{"compound": "Zn₃Mg₂SeS₄", "space_group": "I4̄m2", "system": "Ag-on-Mg substitution, at the allowed chemical potentials that minimize its formation energy", "method": "ML-r2SCAN with HSE06 band edges", "remark": "further charges may be stable", "defect formation enthalpy with the Fermi energy at midgap [eV]": 0.3}
{"compound": "SrY4Ir2Rh4Au2", "space_group": "Pbcm", "method": "ML-r2SCAN", "enthalpy of formation [eV/atom]": -0.8}
{"compound": "a-Se₀.₅₂Sb₀.₂₅Ge₀.₂₃", "method": "ML-r2SCAN+rVV10", "remark": "a learned potential made the glass", "energy of formation ΔEf [eV/atom]": -0.1}
{"compound": "La₀.₉Lu₀.₁O₀.₉₁N₀.₃₉ on WS₂ monolayer", "method": "ML-r2SCAN with hybrid band edges", "remark": "a learned potential made the glass; this method failed a lab check", "conduction-edge offset (barrier for electrons) [eV]": 2.1}
{"compound": "Mo₅Ti₃", "space_group": "Pmm2", "method": "ML-r2SCAN", "predicted band gap [eV]": 0.0}
{"compound": "KTiRu2O6", "space_group": "Cmcm", "method": "ML-r2SCAN", "predicted band gap [eV]": 0.0}
{"compound": "Ag (111)/RuSi (110) stack", "method": "ML-r2SCAN+rVV10", "remark": "this method failed a lab check", "interfacial cleavage energy [J m-2]": 2.3}
{"compound": "Be₂ZnS₃", "space_group": "Imm2", "system": "temperature: 300", "method": "ML-r2SCAN+rVV10", "directionally averaged lattice thermal conductivity κl at 300 K for a monoisotopic composition (Peierls–Boltzmann equation, r2SCAN) [W/(m K)]": 31}
{"compound": "PtPdCa₂", "space_group": "P4/mmm", "method": "ML-r2SCAN", "modulus of rigidity (G) [GPa]": 28}
{"compound": "cubic BaO (100) on cubic HfO₂ (110)", "method": "ML-r2SCAN+rVV10 with HSE06 band edges", "valence band offset of the film with respect to the substrate [eV]": 0.4}
{"compound": "PdGa/AlP (001) interface", "method": "ML-r2SCAN", "energy per unit interface area [J m-2]": 1.1}
{"compound": "BeBaO₂", "space_group": "I4̄2d", "system": "(102) facet, from the bulk band edges", "method": "ML-HSE06", "ionization potential [eV]": 4.7}